vanadium telluride (VTe2) (P-3m1) / ML-r²SCAN+rVV10 / resistivity times mean free path along best axis: 27 ×10⁻¹⁶ Ω m²
Sc6Au5Sn (Cmmm) / ML-r²SCAN / resistivity times mean free path along best axis: 14 ×10⁻¹⁶ Ω m²
Ag3Zn2Ga intermetallic (Cmmm) / ML-r²SCAN / resistivity times mean free path along best axis: 10 ×10⁻¹⁶ Ω m²
nickel sulfide (NiS4) (C2/m) / ML-r²SCAN / resistivity times mean free path along best axis: 18 ×10⁻¹⁶ Ω m²
Zr3Ti6Al7Cr2Ir3 (I4122) / ML-r²SCAN / resistivity times mean free path along best axis: 28 ×10⁻¹⁶ Ω m²
La3Pt8In intermetallic (R3m) / ML-r²SCAN / resistivity times mean free path along best axis: 20 ×10⁻¹⁶ Ω m²
La3Pt2Zn4 intermetallic (C2/m) / ML-r²SCAN / resistivity times mean free path along best axis: 13 ×10⁻¹⁶ Ω m²
Fe4CoPt2 intermetallic (C2) / ML-r²SCAN / resistivity times mean free path along best axis: 11 ×10⁻¹⁶ Ω m²